A fitted model's guesses for possibly hypothetical materials

Formula; Space group; Functional; Unscreened plasma energy of free electrons [eV]
C2 Ga2 Mn3 Mo1; P3m1, trigonal; ML-r2SCAN; 2.51
Ge3 S1 Y5; P63/mcm, hexagonal; ML-r2SCAN; 1.68
As4 Ba2 Sc1 Ta1; P2/m, monoclinic; ML-r²SCAN+rVV10; 1.88
Ca1 Hf1 Ir3 Ti1 Zr1; Amm2, orthorhombic; ML-r2SCAN; 3.47
Er6 La1 Ni2 Te2 Zn23; Cmm2, orthorhombic; ML-r2SCAN; 2.85
Ba2 Cr6 La3 Y12; R3m, rhombohedral; ML-r2SCAN; 1.41
MgAu2Al5; Immm; ML-r2SCAN; 5.92
Cu1 Rh3 Ru5 V4 Zn9; Pm, monoclinic; ML-r2SCAN; 2.76
Ag1 Al1 Ba1 Pd1; R3m, rhombohedral; ML-r2SCAN; 5.07
Al8 Ge1 In2; C2/m, monoclinic; ML-r2SCAN; 9.06
In2 Ir1 Sc3 Zn3; P-62m, hexagonal; ML-r2SCAN; 3.65
Pt3 Sr3 Zn1; Cmcm, orthorhombic; ML-r2SCAN; 3.15
Au1 Pd3 Sn4 Sr2; P-4m2, tetragonal; ML-r2SCAN; 4.94
Pd1 Rh1 Ti2 Zn4; P2/c, monoclinic; ML-r2SCAN; 2.91
Au2 Mo3 Rh1 Y1 Zn3; I-4m2, tetragonal; ML-r2SCAN; 2.99
Co4 Ir5 Ni1; Fdd2, orthorhombic; ML-r2SCAN; 3.85